These calculated values have been blurred a little, so none is exact

Compound & Symmetry & Case & Method & Remark & Result \\
\hline
diamond cubic Si & - & Ge$_{Si}$–Au$_{Si}$ & approximate DFT-HSE06 & at or just beyond a band edge in HSE06 & transition level above valence band (-1/-2) 0.67 eV \\
o-HfO$_{2}$ & Pca2$_{1}$ & F$_{O}$–C$_{O}$ & approximate DFT-HSE06 & - & transition level above valence band (+2/+1) 3.28 eV \\
wurtzite AlN & P63mc & Mg on Al's site next to O on N's site & approximate DFT-HSE06 & - & binding energy (positive if they attract) (Fermi level at the conduction band's bottom) 0.09 eV \\
α-Al$_{2}$O$_{3}$ & R$\bar{3}$c & N$_{O}$–N$_{O}$ & approximate DFT-HSE06 & the host may rearrange around N_O–N_O(+3) & binding energy (positive if they attract) (N_O(+1) + N_O(+2) → N_O–N_O(+3)) 2.7 eV \\
4H-SiC & P6$_{3}$mc & O$_{C}$–B$_{C}$ & approximate DFT-HSE06 & - & binding energy (positive if they attract) (B_C(-1) + O_C(+2) → B_C–O_C(+1)) 1.43 eV \\
ZrO2 & P21/c & W migration by the interstitial mechanism, monoclinic, charge +6 & approximate DFT-r2SCAN & r2SCAN's barrier changed by -0.81 eV from the smaller supercell to the larger, so it may not be converged in the cell's size; The r2SCAN search in 96 sites also met a path whose top is at only about 2.0 eV & migration barrier (along [1 0 1]) 2.23 eV \\
zinc-blende BN & - & Zn interstitial migration, charge state 0 & approximate DFT-r2SCAN & At the highest saddle the closed shell isn't the lowest electronic state & migration barrier (in all three dimensions) 4.07 eV \\
wurtzite GaN & - & In$_{Ga}$–C$_{N}$ & approximate DFT-HSE06 & - & transition level above valence band (0/-1) 1.52 eV \\
monoclinic Ga$_{2}$O$_{3}$ & - & Cl$_{O}$–C$_{O}$ & approximate DFT-HSE06 & C_O–Cl_O(+5) may not be converged; the host may rearrange around C_O–Cl_O(+5) & binding energy (positive if they attract) (C_O(+4) + Cl_O(+1) → C_O–Cl_O(+5)) -0.45 eV \\
cubic GaAs & - & Sn$_{Ga}$–Cu$_{Ga}$ & approximate DFT-HSE06 & - & binding energy (positive if they attract) (Cu_Ga(-2) + Sn_Ga(+1) → Cu_Ga–Sn_Ga(-1)) 0.26 eV \\
β-Si$_{3}$N$_{4}$ & P6$_{3}$/m & Mg$_{Si}$–Ge$_{Si}$ & approximate DFT-HSE06 & the host may rearrange around Ge_Si–Mg_Si(+1) & binding energy (positive if they attract) (Ge_Si(0) + Mg_Si(0) + h⁺ → Ge_Si–Mg_Si(+1)) 0.22 eV \\